Within ML-r2SCAN with HSE06's shift, amorphous Cu71Si29 oxynitride with 50% N (remark: a learned potential made the glass; this method failed a lab check) is found to have an estimated Tauc gap of 3.0 eV.
melt-quenched amorphous Ge$_{43}$Sb$_{21}$Sn$_{19}$Te$_{17}$ was studied in ML-r2SCAN with HSE06's shift (remark: a learned potential made the glass; this method failed a lab check), where its estimated Tauc gap equals 0.3 eV.
amorphous Ti51Si25Ta24 oxide was studied in ML-r2SCAN with HSE06's shift (remark: a learned potential made the glass; this method failed a lab check), where its estimated Tauc gap equals 4.3 eV.
Within ML-r2SCAN with HSE06's shift, melt-quenched amorphous La$_2$O$_3$-SiO$_2$-TiO$_2$-B$_2$O$_3$ (30.9 mol% TiO$_2$, 23.5 mol% La$_2$O$_3$ and 10.7 mol% B$_2$O$_3$, balance SiO$_2$) (remark: a learned potential made the glass; this method failed a lab check) is found to have an estimated Tauc gap of 4.6 eV.
melt-quenched amorphous La$_2$O$_3$-HfO$_2$-ZrO$_2$-TiO$_2$ (28.9 mol% ZrO$_2$, 26.6 mol% TiO$_2$ and 15.6 mol% La$_2$O$_3$, balance HfO$_2$) was studied in ML-r2SCAN with HSE06's shift (remark: a learned potential made the glass; this method failed a lab check), where its estimated Tauc gap equals 4.6 eV.
amorphous Ge10Sb15Ga3Te72 was studied in ML-r2SCAN with HSE06's shift (remark: a learned potential made the glass; this method failed a lab check), where its estimated Tauc gap equals 0.6 eV.
melt-quenched amorphous Se$_{81}$Te$_{19}$ was studied in ML-r2SCAN with HSE06's shift (remark: a learned potential made the glass; this method failed a lab check), where its estimated Tauc gap equals 1.1 eV.
amorphous Hf52Si28Ba15Te5 oxide was studied in ML-r2SCAN with HSE06's shift (remark: a learned potential made the glass; this method failed a lab check), where its estimated Tauc gap equals 5.2 eV.
Within ML-r2SCAN with HSE06's shift, melt-quenched amorphous Lu$_2$O$_3$-TiO$_2$-Y$_2$O$_3$ (34.8 mol% Lu$_2$O$_3$ and 13.3 mol% Y$_2$O$_3$, balance TiO$_2$) (remark: a learned potential made the glass; this method failed a lab check) is found to have an estimated Tauc gap of 4.4 eV.
Within ML-r2SCAN with HSE06's shift, melt-quenched amorphous Si$_{0.56}$Mg$_{0.22}$Pb$_{0.12}$Sr$_{0.1}$O$_x$N$_y$ (N/(N+O) = 0.18) (remark: a learned potential made the glass; this method failed a lab check) is found to have an estimated Tauc gap of 4.5 eV.
melt-quenched amorphous Ge$_{32}$Se$_{43}$Te$_{25}$ was studied in ML-r2SCAN with HSE06's shift (remark: a learned potential made the glass; this method failed a lab check), where its estimated Tauc gap equals 1.0 eV.
melt-quenched amorphous Y$_2$O$_3$/ZrO$_2$-doped BaO (10.5 mol% Y$_2$O$_3$ and 8.8 mol% ZrO$_2$) was studied in ML-r2SCAN with HSE06's shift (remark: a learned potential made the glass; this method failed a lab check), where its estimated Tauc gap equals 4.0 eV.
melt-quenched amorphous Ge$_{33}$In$_{14}$Se$_{14}$Sn$_{39}$ was studied in ML-r2SCAN with HSE06's shift (remark: a learned potential made the glass; this method failed a lab check), where its estimated Tauc gap equals 0.3 eV.
Within ML-r2SCAN with HSE06's shift, melt-quenched amorphous Si$_{0.7}$Mg$_{0.3}$O$_x$N$_y$ (N/(N+O) = 0.25) (remark: a learned potential made the glass; this method failed a lab check) is found to have an estimated Tauc gap of 5.5 eV.
amorphous Si78Pa18Sr4 oxide was studied in ML-r2SCAN with HSE06's shift (remark: a learned potential made the glass; this method failed a lab check), where its estimated Tauc gap equals 5.1 eV.
Within ML-r2SCAN with HSE06's shift, melt-quenched amorphous Si$_{0.8}$La$_{0.2}$O$_x$N$_y$ (N/(N+O) = 0.21) (remark: a learned potential made the glass; this method failed a lab check) is found to have an estimated Tauc gap of 5.4 eV.
amorphous Al64Si36 oxynitride with 32% N was studied in ML-r2SCAN with HSE06's shift (remark: a learned potential made the glass; this method failed a lab check), where its estimated Tauc gap equals 5.1 eV.
Within ML-r2SCAN with HSE06's shift, melt-quenched amorphous Ag$_{23}$P$_{10}$S$_{67}$ (remark: a learned potential made the glass; this method failed a lab check) is found to have an estimated Tauc gap of 1.6 eV.
melt-quenched amorphous Al$_{0.72}$Hf$_{0.28}$O$_x$N$_y$ (N/(N+O) = 0.37) was studied in ML-r2SCAN with HSE06's shift (remark: a learned potential made the glass; this method failed a lab check), where its estimated Tauc gap equals 4.2 eV.
Within ML-r2SCAN with HSE06's shift, amorphous P38Ba29Zr24Si9 oxide (remark: a learned potential made the glass; this method failed a lab check) is found to have an estimated Tauc gap of 5.8 eV.
melt-quenched amorphous HfO$_2$-Al$_2$O$_3$-ZrO$_2$-Nb$_2$O$_5$ (22 mol% ZrO$_2$, 11.6 mol% Al$_2$O$_3$ and 10.4 mol% Nb$_2$O$_5$, balance HfO$_2$) was studied in ML-r2SCAN with HSE06's shift (remark: a learned potential made the glass; this method failed a lab check), where its estimated Tauc gap equals 4.5 eV.
melt-quenched amorphous Ag$_{20}$Ga$_{22}$In$_4$Se$_{54}$ was studied in ML-r2SCAN with HSE06's shift (remark: a learned potential made the glass; this method failed a lab check), where its estimated Tauc gap equals 1.3 eV.
Within ML-r2SCAN with HSE06's shift, melt-quenched amorphous Al$_{0.61}$Zr$_{0.39}$O$_x$N$_y$ (N/(N+O) = 0.34) (remark: a learned potential made the glass; this method failed a lab check) is found to have an estimated Tauc gap of 3.8 eV.
melt-quenched amorphous B$_2$O$_3$-TiO$_2$-SiO$_2$-Y$_2$O$_3$ (34.8 mol% B$_2$O$_3$, 18.4 mol% SiO$_2$ and 7.1 mol% Y$_2$O$_3$, balance TiO$_2$) was studied in ML-r2SCAN with HSE06's shift (remark: a learned potential made the glass; this method failed a lab check), where its estimated Tauc gap equals 4.5 eV.
amorphous Si67Al33 oxynitride with 64% N was studied in ML-r2SCAN with HSE06's shift (remark: a learned potential made the glass; this method failed a lab check), where its estimated Tauc gap equals 4.9 eV.
Within ML-r2SCAN with HSE06's shift, melt-quenched amorphous La$_{0.51}$Si$_{0.49}$O$_x$N$_y$ (N/(N+O) = 0.47) (remark: a learned potential made the glass; this method failed a lab check) is found to have an estimated Tauc gap of 3.8 eV.
Within ML-r2SCAN with HSE06's shift, melt-quenched amorphous Al$_2$O$_3$-ZrO$_2$-La$_2$O$_3$ (40.1 mol% Al$_2$O$_3$ and 5.8 mol% La$_2$O$_3$, balance ZrO$_2$) (remark: a learned potential made the glass; this method failed a lab check) is found to have an estimated Tauc gap of 5.5 eV.
Within ML-r2SCAN with HSE06's shift, melt-quenched amorphous Hf$_{0.65}$Y$_{0.35}$O$_x$N$_y$ (N/(N+O) = 0.3) (remark: a learned potential made the glass; this method failed a lab check) is found to have an estimated Tauc gap of 3.6 eV.
Within ML-r2SCAN with HSE06's shift, amorphous Hf73Al15Ta12 oxide (remark: a learned potential made the glass; this method failed a lab check) is found to have an estimated Tauc gap of 5.1 eV.
amorphous Zn67Al26B7 oxide was studied in ML-r2SCAN with HSE06's shift (remark: a learned potential made the glass; this method failed a lab check), where its estimated Tauc gap equals 3.0 eV.
Within ML-r2SCAN with HSE06's shift, melt-quenched amorphous Al$_2$O$_3$-SiO$_2$-B$_2$O$_3$ (43.5 mol% Al$_2$O$_3$ and 9.2 mol% B$_2$O$_3$, balance SiO$_2$) (remark: a learned potential made the glass; this method failed a lab check) is found to have an estimated Tauc gap of 6.3 eV.
Within ML-r2SCAN with HSE06's shift, melt-quenched amorphous Zr$_{0.5}$Si$_{0.37}$B$_{0.13}$O$_x$N$_y$ (N/(N+O) = 0.35) (remark: a learned potential made the glass; this method failed a lab check) is found to have an estimated Tauc gap of 3.7 eV.